Estimates, from a fitted model

Columns: ML-estimated ε_0; ML-estimated volume per atom [Å³]; ML-estimated highest zone-centre phonon frequency [cm⁻¹]; ML-estimated modulus of elasticity [GPa]; ML-estimated modulus of rigidity [GPa]
RbGeNO (space group Pca2_1, No. 29) 9, 16.6, 963, 91, 36
Ca2GdNbO6 29, 13.2, 761, 183, 73
Ba3CaV2Au4O15 10, 15.7, 829, 70, 27
Sr3Ca5Mo8O30 10, 13.6, 897, 91, 36
MnTeO4 11, 12.2, 785, 139, 55
Sr2DyNbO6 (space group C2/m) 29, 14.1, 788, 185, 73
ErHfNbO6 23, 12.1, 850, 199, 79
RbAlSi3O8 5.7, 14.5, 1198, 90, 36
CrTe3O9 13, 13.0, 854, 124, 52
NF5 3.0, 13.4, 1562, 9.9, 3.9